ML-r²SCAN gives Ag4Pd5 (space group I4/mmm) a formation energy from the elements of -0.05 eV atom⁻¹.
ML-r²SCAN gives Pb5Ta4O15 (space group P-3m1) an electronic dielectric permittivity ε_el (r2SCAN meta-GGA) of 5.90.
ML-r²SCAN gives BaAu4Ge2 (space group Cmmm) a G of 23.2 GPa.
ML-r²SCAN+rVV10 gives the BaSnF4 homobilayer (remark: this method failed a lab check) an interfacial work of separation of 0.322 J/m2.